compound	symmetry	functional	ionization energy [eV]
sulfurous anhydride(0 0 1) surface	Pbca	ML-r2SCAN+rVV10	7.39